Estimates for ideal, clean interfaces

surrogate r²SCAN+rVV10 gives cubic TiN(100) deposited on tetragonal NbPd3(001) a work of separation W_sep of 2.7 J/m^2.
surrogate r²SCAN+rVV10 predicts that 1T'-MoTe2(001) deposited on CsCl-type TbZn(100) has a work of separation W_sep of 1.93 J/m^2.
surrogate r²SCAN+rVV10 gives cubic Si(111) deposited on cubic BP(110) a work of separation W_sep of 2.25 J/m^2.
surrogate r²SCAN+rVV10 predicts that Be(0001)/ThO2(110) (fluorite type) (remark: this method failed a lab check: a work of adhesion's change between two substrates) has a work of separation W_sep of 0.96 J/m^2.
surrogate r²SCAN+rVV10 predicts that monoclinic ZrTe3(10-1) deposited on cubic LaRu2(110) has a work of separation W_sep of 2.45 J/m^2.
surrogate r²SCAN+rVV10 predicts that hexagonal Cd(10-11) deposited on orthorhombic Ir3Si4(100) has a work of separation W_sep of 2.13 J/m^2.
surrogate r²SCAN+rVV10 predicts that hexagonal Ti2AlC(0001) deposited on perovskite NdScO3(100) (remark: this method failed a lab check: work of separation) has a work of separation W_sep of 2.58 J/m^2.
surrogate r²SCAN+rVV10 gives CsCl-type YbIn(111) deposited on hexagonal TaSi2(10-11) a work of separation W_sep of 2.42 J/m^2.
surrogate r²SCAN+rVV10 predicts that Cmcm ZrSi2(021) on Pm-3m YAg(110) has a work of separation W_sep of 2.51 J/m^2.
surrogate r²SCAN+rVV10 predicts that L10 NbIr(110) deposited on cubic CsH(100) (remark: this method failed a lab check: work of separation) has a work of separation W_sep of 1.21 J/m^2.
surrogate r²SCAN+rVV10 gives rhombohedral RbNdS2(10-14) deposited on cubic BaO(100) a work of separation W_sep of 0.59 J/m^2.
surrogate r²SCAN+rVV10 predicts that trigonal PtSe2(0001) deposited on cubic SrHg(111) has a work of separation W_sep of 1.14 J/m^2.
surrogate r²SCAN+rVV10 predicts that I4/mmm Y2BiO2(103) on P4/mmm PdHg(110) has a work of separation W_sep of 1.15 J/m^2.
surrogate r²SCAN+rVV10 predicts that trigonal Ni2In3(0001) deposited on rock-salt KF(100) (remark: this method failed a lab check: work of separation) has a work of separation W_sep of 0.4 J/m^2.
surrogate r²SCAN+rVV10 gives P41212 SiO2(101) on R-3c NaNO3(0001) a work of separation W_sep of 1.47 J/m^2.
surrogate r²SCAN+rVV10 gives Cu3Au(111) on Mo-ended SrMoO3(001) (cubic perovskite structure) (remark: this method has passed no lab check, and failed one on pairs that react) a work of separation W_sep of 1.63 J/m^2.
surrogate r²SCAN+rVV10 gives tetragonal V3B2(201) deposited on cubic Fe(100) a work of separation W_sep of 4.8 J/m^2.
surrogate r²SCAN+rVV10 gives rhombohedral RbLuO2(10-14) deposited on hexagonal InN(10-10) a work of separation W_sep of 0.98 J/m^2.
surrogate r²SCAN+rVV10 predicts that F-43m SiGe(110) on Fd-3m Ge(100) has a work of separation W_sep of 1.89 J/m^2.
surrogate r²SCAN+rVV10 gives cubic YPt3(110) deposited on cubic ZnSe(110) (remark: this method failed a lab check: work of separation) a work of separation W_sep of 1.84 J/m^2.
surrogate r²SCAN+rVV10 predicts that cubic PbS(110) deposited on cubic CsCl(110) has a work of separation W_sep of 0.47 J/m^2.
surrogate r²SCAN+rVV10 predicts that δ-NbN(100) deposited on CsCl-type NdHg(100) has a work of separation W_sep of 2.06 J/m^2.
surrogate r²SCAN+rVV10 predicts that CsCl-type TbZn(110) deposited on TiO2(101) (P4_2/mnm) (remark: this method failed a lab check: work of separation) has a work of separation W_sep of 2.32 J/m^2.
surrogate r²SCAN+rVV10 predicts that CsCl-type ThTe(100) deposited on tetragonal AgLaOS(102) (remark: this method failed a lab check: work of separation) has a work of separation W_sep of 2.56 J/m^2.